Formula & Symmetry & Functional & Interband ε2 (1.25 eV) \\
\hline
LaSc5Ag4 & P4/mmm & ML-DFT (r2SCAN) & 17.2 \\
orthorhombic La3ZrScAgRu & Pmn2_1, no. 31 & ML-DFT (r2SCAN) & 32.6 \\
Zr2IrPt & Amm2 & ML-DFT (r2SCAN) & 25.1 \\
monoclinic niobium copper telluride Nb2Cu3Te2 & C2/m, no. 12 & ML-DFT (r2SCAN) & 18.4 \\
tetragonal Y-Ni-Zr compound YNi2Zr9 & I4_1/amd, no. 141 & ML-DFT (r2SCAN) & 40.3 \\
SrPt2Nb2O6 & P4/mmm & ML-r2SCAN+U & 4.66 \\
CaSc2Ir9 & R-3m & ML-DFT (r2SCAN) & 48.3 \\
monoclinic platinum zinc silicide Pt2Zn2Si & C2/c, no. 15 & ML-DFT (r2SCAN) & 24.6 \\